Compound, Symmetry, Case, Method, Remark, Result
tetragonal MnCo₂Zn, "P4/mmm, No. 123", "Co–Zn antisite pair, charge: 0", ML-DFT-r2SCAN, -, energy to exchange two nearby atoms 0.0 eV
(1 1 0)-oriented monoclinic V₂O₉ surface, "C2/c, No. 15", from the bulk band edges, ML-r²SCAN+rVV10, -, ionization energy 7.4 eV
cubic CsLa₃F₁₀, "Fm-3m, No. 225", temp. 300 K, ML-r²SCAN+U, -, isotopically pure lattice thermal conductivity 2.4 W/(m K)
amorphous La₀.₉Al₀.₁O₁.₅/single-layer MoS₂, -, -, ML-r²SCAN with hybrid band edges, a learned potential made the glass; this method failed a lab check, electron barrier 3.8 eV
P6/mmm Li3N(10-10) on I-42d CuInS2(101), -, -, ML-r²SCAN+rVV10 with HSE06 band edges, -, valence offset (film less substrate) 0.4 eV
monoclinic Na₃CaN₇, "Cm, No. 8", -, ML-DFT-r2SCAN, -, shear modulus 20 GPa
monoclinic Si₆H₈N₂OMo, "P2₁/c, No. 14", -, ML-r²SCAN+rVV10, -, formation energy -0.4 eV/atom
amorphous Zr62As38 oxide, -, -, ML-DFT-r2SCAN, a learned potential made the glass, static dielectric constant 16
amorphous (SiO₂)₀.₇₈(La₂O₃)₀.₁₆₅(Ta₂O₅)₀.₀₅₅, -, -, ML-DFT-HSE06, a learned potential made the glass, predicted gap with tail states 5.6 eV
rhombohedral Th₂Sr₃Si, "R-3m, No. 166", -, ML-DFT-r2SCAN, -, predicted band gap 0.0 eV
SrFe5Pb2, P4/mmm, (112) surface, ML-DFT-r2SCAN, -, work function 3.7 eV
amorphous Ta64Hf30Zn6 oxide, -, -, ML-r²SCAN+rVV10, a learned potential made the glass, density 8.1 g/cm³
ZnTe/InₓAl₁₋ₓAs (x = 0.5) interface on In₀.₅₆₂₅Ga₀.₄₃₇₅As(001), -, -, ML-HSE06 with spin–orbit coupling, this method failed a lab check, electron barrier from the first layer into the second -0.9 eV
orthorhombic La₂Zn₃Al₅, "Ibam, No. 72", -, ML-DFT-r2SCAN, -, plasma frequency 3.7 eV
cubic SnAs₇, "P-43m, No. 215", "As–Sn antisite pair, charge: 0", ML-DFT-r2SCAN, -, energy to exchange two nearby atoms 0.2 eV
SrNiAlTaO6, R3, (02-21) surface, ML-DFT-r2SCAN, -, surface energy 1.4 J/m2
matlockite-type LaOBr(001)/CuPd(110) interface, -, -, ML-r²SCAN+rVV10 with HSE06 band edges, -, electron barrier 1.6 eV
amorphous (B₂O₃)₀.₂₂₇(SiO₂)₀.₄₂₉(GeO₂)₀.₃₄₄, -, -, ML-r²SCAN+rVV10, a learned potential made the glass, formation energy -2.4 eV/atom
monoclinic KLu₅S₈, "C2/m, No. 12", -, ML-DFT-r2SCAN, -, electronic permittivity by r2SCAN 5.2
monoclinic Y₂Ag₃BiS₆, "C2/m, No. 12", "S(Bi), growth conditions giving the lowest defect formation energy", ML-r²SCAN+rVV10 with HSE06 band edges, further charges may be stable, formation energy with Fermi level in mid gap 0.8 eV
amorphous In60Ga23Zn9Al8 oxide, -, -, ML-r²SCAN+rVV10, a learned potential made the glass, Young's modulus 110 GPa
Dy2Ni3AuSn4, Pmm2, -, ML-DFT-r2SCAN, 4f levels left out, predicted band gap 0.0 eV
monoclinic IrAs₃O₉, "C2/c, No. 15", -, ML-DFT-r2SCAN, without LO-TO splitting, highest zone-center phonon frequency 950 cm-1
(1 0 0)-oriented orthorhombic CaSnAs₂ surface, "Cmcm, No. 63", -, ML-r²SCAN+rVV10, -, surface energy 0.6 J/m2
monoclinic ScTa₅C₅, "C2/m, No. 12", -, ML-DFT-r2SCAN, -, shear modulus 180 GPa
monoclinic MgGeF₆·6H₂O, "P2₁/c, No. 14", -, ML-r²SCAN+rVV10, -, predicted band gap 6.0 eV
NaF(100) [Fm-3m] deposited on SiO₂(100) [P4₁2₁2], -, -, ML-r²SCAN+rVV10, this method failed a lab check, work of separation 1.5 J/m²
ZnSnAs₂(110) [I-42d]/AlF₃(11-20) [R-3c] interface, -, -, ML-r²SCAN+rVV10 with HSE06 band edges, -, valence offset (film less substrate) 7.0 eV
Co(0001) on YSi(111) (CrB structure), -, -, ML-r²SCAN+rVV10, this method failed a lab check, work of separation 3.0 J/m²
"LaCuO₃(01-12) [R-3c] deposited on KNbO₃(100) [Amm2], lattice match 2", -, -, ML-r²SCAN+rVV10, this method failed a lab check, work of separation 1.3 J/m²
tetragonal Ba₂BeN₂, "I4/mmm, No. 139", Ba(Be), ML-DD-RSH-CAM, further charges may be stable, transition level above valence band (+1/0) 0.8 eV
"Si(111) covered by Ti₂Cu₃, with Ag segregated at the interface", -, -, ML-r²SCAN with HSE06 band edges, this method failed a lab check, electron barrier 0.4 eV